Estimated by a model fitted to DFT

1. c-indium(III) oxide, Hf incorporated on the In sublattice neighboring Na incorporated on the In sublattice (Hf_In–Na_In): ML-predicted HSE06 E_b for (Hf_In–Na_In)[2+] formed from Hf_In[+] + Na_In[+] (positive means attraction) -0.03 eV
2. 2H-MoS2 [P63/mmc], Re on Mo's site next to Zn on Mo's site: ML-HSE06 (remark: shallow levels aren't counted) trap level E_t − E_v (2-/-) 0.96 eV